Y5Cu15Ni12AsPd14 in P-4 by ML-r2SCAN -> rms Fermi velocity 3.1 ×10⁵ m/s
La3Co2(SiN)2N in I4/mmm by ML-r2SCAN -> rms Fermi velocity 3.9 ×10⁵ m/s
Rh6TiW in P-6m2 by ML-r2SCAN -> rms Fermi velocity 4.7 ×10⁵ m/s
P2Pt3 in Pnma by ML-r2SCAN -> rms Fermi velocity 4.6 ×10⁵ m/s
Hf2N8TiY3Zr in I4/mmm by ML-r2SCAN -> rms Fermi velocity 7.1 ×10⁵ m/s
Ag4Cu3Tl2 in P-1 by ML-r2SCAN -> rms Fermi velocity 10 ×10⁵ m/s
CuS4Ti2 in R-3m by ML-r2SCAN -> rms Fermi velocity 2.3 ×10⁵ m/s
Ga6Pt in P4/nbm by ML-r2SCAN -> rms Fermi velocity 9 ×10⁵ m/s
SrIn2Si6 in C2/m by ML-r2SCAN -> rms Fermi velocity 5.7 ×10⁵ m/s
La2RuB6 in Pbam by ML-r2SCAN -> rms Fermi velocity 3.3 ×10⁵ m/s
B6CeCr2 in Immm by ML-r2SCAN -> rms Fermi velocity 2.6 ×10⁵ m/s
Ag2Na in Fd-3m by ML-r2SCAN -> rms Fermi velocity 11 ×10⁵ m/s
Ni3ScZn9 in C2/m by ML-r2SCAN -> rms Fermi velocity 4.6 ×10⁵ m/s
Ca4Cr15B6Ir4 in P3m1 by ML-r2SCAN -> rms Fermi velocity 1.7 ×10⁵ m/s
Au2Ga2Sn in Cmcm by ML-r2SCAN -> rms Fermi velocity 9 ×10⁵ m/s
Ni3Ge in R-3m by ML-r2SCAN -> rms Fermi velocity 3.1 ×10⁵ m/s
BaLu2Mg4 in Cmmm by ML-r2SCAN -> rms Fermi velocity 4.4 ×10⁵ m/s
InGeTe in R-3m by ML-r2SCAN -> rms Fermi velocity 4.2 ×10⁵ m/s
CuLa4Pt3 in Pm by ML-r2SCAN -> rms Fermi velocity 3.8 ×10⁵ m/s
AuPd11Pt2SiSn2 in P6/mmm by ML-r2SCAN -> rms Fermi velocity 4.6 ×10⁵ m/s
Ga4Pd3 in R-3 by ML-r2SCAN -> rms Fermi velocity 6.4 ×10⁵ m/s
Cr2InS4 in Fd-3m by ML-r2SCAN -> rms Fermi velocity 3.5 ×10⁵ m/s
LaPtSiSr in R3m by ML-r2SCAN+rVV10 -> rms Fermi velocity 3.6 ×10⁵ m/s
AlB3Mo2 in R3m by ML-r2SCAN -> rms Fermi velocity 4.5 ×10⁵ m/s